formula, theory, remark, ΔVt [V]
RaO_x-inserted amorphous SiO2/HfO2, ML-r2SCAN, a learned potential made the glass; this method failed a lab check; the HfO2 is largely crystalline, -1.120